Estimates for ideal, clean interfaces

Crystal; Theory; Remark; Ideal work of separation (W_sep) [J/m^2]
Nb2AlC(0001) [P63/mmc]/tantalum nitride (10-11) [P-6m2] interface; ML-r²SCAN+rVV10; -; 4.87
Pm-3m Ni3Si(111) on P-3m1 CaMg2Bi2(0001); ML-r²SCAN+rVV10; this method failed a lab check: work of separation; 1.87